ML estimates:

Within ML-r²SCAN+rVV10, bilayer Sc₂TeI₂ (remark: this method failed a lab check) is found to have a work of separation of 0.237 J/m².
the NiSb/3C-SiC(110) interface was studied in ML-r2SCAN, where its interface energy equals 2.17 J/m².